ML-r²SCAN+rVV10 with HSE06 band edges gives rhombohedral LaCuO2(01-12) on cubic LaN(100) a VBO (LaCuO2 relative to LaN) of -1.7 eV.
ML-r²SCAN with HSE06 band edges gives S vacancy in CuBSeS (I212121) (in the growth that favours it most) (remark: further charges may be stable) a formation energy (E_F = E_g/2) of 2.3 eV.